Output of a DFT surrogate for known or invented materials.

[ML-r²SCAN] Ca2ScZn (P4mm): Im ε_inter at ħω = 1 eV = 34
[ML-r²SCAN] Ba2ZnO2F2 (I4/mmm): predicted volumetric deformation potential of the energy gap = -1.4 eV
[ML-r²SCAN] Sc2CuTi9 (P4/mmm): Im ε_inter at ħω = 1 eV = 45
[ML-r²SCAN] TiSn3 (I4/mmm): reflectance at 650 nm = 63 %
[ML-r2SCAN+U] NaMnSn3O8 (Cm): E(next same-spin CB) − E(lowest CB) = 1.6 eV
[ML-r2SCAN+rVV10] PCl4F (I-4): electron effective mass along the c axis = 1.6 m₀
[ML-r²SCAN] Ti3V12Fe14Ru3 (I41/amd): atomisation energy per atom = 5.0 eV/atom
[ML-r²SCAN] Sr2Cu2Si3Ni3PtRh2 (Amm2): bulk modulus divided by modulus of rigidity = 2.1
[ML-r2SCAN shifted to the HSE06 gap+SOC] Cs3HTe (Pm-3m): refractive index at a wavelength of 589 nm = 2.2
[ML-r²SCAN] K2Li2CdF6 (C2/m): r2SCAN gap without SOC = 5.4 eV
[ML-r²SCAN] Al2SnAs2 (Amm2): vl = 4.8 km s⁻¹
[ML-r2SCAN+SOC] C11H17N3Te4S (P-1): conduction-electron spin splitting = 0 meV